Task: estimate the ML-r²SCAN+rVV10 result for two-layer MnBr2 (remark: this method failed a lab check).
Answer: W_sep 0.195 J/m^2

Task: estimate the ML-DFT-r2SCAN result for tetragonal HfNi4Al8 (space group I4/mmm).
Answer: shear modulus μ 99 GPa